Estimated by a model fitted to DFT

Crystal, Method, Remark, Work of separation [J m⁻²]
monoclinic TiO(201) deposited on cubic InAs(110), surrogate r2SCAN+rVV10, this method failed a lab check: work of separation, 1.61
Fm-3m Cs2TeCl6(110) on P-1 Mg2V2O7(010), surrogate r2SCAN+rVV10, -, 0.26
SiO₂(001) (α-cristobalite structure) covered by AgMg(110), surrogate r2SCAN+rVV10, this method failed a lab check: a work of adhesion's change between two substrates, 1.86
cubic Ba₂MgWO₆(110) deposited on cubic InP(110), surrogate r2SCAN+rVV10, -, 0.72
hexagonal WS₂(0001) deposited on cubic K₂SiF₆(111), surrogate r2SCAN+rVV10, -, 0.22
Cmcm ScGe(010) on I4/mcm Pt3Ge(101), surrogate r2SCAN+rVV10, -, 3
C15 MgCu₂(110) deposited on rhombohedral NaHF₂(011̄2), surrogate r2SCAN+rVV10, this method failed a lab check: work of separation, 0.58
rhombohedral CaCO₃(101̄4) deposited on tetragonal LaCuOSe(101), surrogate r2SCAN+rVV10, -, 0.85
P63/mmc Co(10-11) on Pnma ZrPtGe(001), surrogate r2SCAN+rVV10, -, 3.51
cubic Si(100) deposited on cubic AlAs(100), surrogate r2SCAN+rVV10, -, 1.79
tetragonal NbTe₄(100) deposited on C15 ScNi₂(110), surrogate r2SCAN+rVV10, -, 2.31
tetragonal NbP(101) deposited on rhombohedral CdCN₂(112̄0), surrogate r2SCAN+rVV10, this method failed a lab check: work of separation, 1.25
Fd-3m MgCu2(100) on P63/mmc MoSe2(0001), surrogate r2SCAN+rVV10, this method failed a lab check: work of separation, 0.93
monoclinic CoGe(110) deposited on kesterite Cu₂ZnSnS₄(100), surrogate r2SCAN+rVV10, this method failed a lab check: work of separation, 1.82
Pm-3m Pd3Sn(110) on Fm-3m Na2Te(110), surrogate r2SCAN+rVV10, this method failed a lab check: work of separation, 1.22
cubic Ba₂MgWO₆(111) deposited on monoclinic BiO₂(100), surrogate r2SCAN+rVV10, -, 1.53
LaScO₃(010) (orthorhombic perovskite type) covered by TiAl(101), surrogate r2SCAN+rVV10, this method failed a lab check: a work of adhesion's change between two substrates, 1.76
R-3c Zr3O(0001) on P3221 SiO2(10-10), surrogate r2SCAN+rVV10, this method failed a lab check: work of separation, 3.78
orthorhombic RuB₂(001) deposited on monoclinic HfTe₃(001), surrogate r2SCAN+rVV10, -, 1.53
monoclinic Nb₂Se(001) deposited on anti-Ruddlesden–Popper Ca₄Bi₂O(001), surrogate r2SCAN+rVV10, this method failed a lab check: work of separation, 0.71
β′-TaRu(111) deposited on trigonal MgBr₂(0001), surrogate r2SCAN+rVV10, this method failed a lab check: work of separation, 0.42
rhombohedral Sb₂Te₃(0001) deposited on tetragonal Sr₄P₂O(101), surrogate r2SCAN+rVV10, -, 0.63
orthorhombic Ni₃B(001) deposited on bcc Li(100), surrogate r2SCAN+rVV10, -, 2.78
cubic LaCd(110) deposited on cubic LiZn(111), surrogate r2SCAN+rVV10, -, 1.37
TiO2-terminated BaTiO₃(001) (cubic perovskite type) covered by CuZn(110), surrogate r2SCAN+rVV10, this method failed a lab check: a work of adhesion's change between two substrates, 1.1
D022 NbGa₃(112) deposited on L12 VIr₃(110), surrogate r2SCAN+rVV10, -, 4.39
hexagonal Nb₃S₄(101̄0) deposited on tetragonal V₅Si₃(101), surrogate r2SCAN+rVV10, -, 2.62
cubic PdCu₃(110) deposited on rhombohedral LaAlO₃(101̄1), surrogate r2SCAN+rVV10, this method failed a lab check: work of separation, 1.11
B2 TiTc(110) deposited on tetragonal TiAl₃(112), surrogate r2SCAN+rVV10, -, 4.44
Sb₂O₃(100) (valentinite type) covered by In(101), surrogate r2SCAN+rVV10, this method failed a lab check: a work of adhesion's change between two substrates, 0.23
cubic LaPd₃(100) deposited on rhombohedral Ti₈C₅(011̄2), surrogate r2SCAN+rVV10, -, 3.94
hexagonal TaB₂(0001) deposited on perovskite YCrO₃(110), surrogate r2SCAN+rVV10, this method failed a lab check: work of separation, 2.56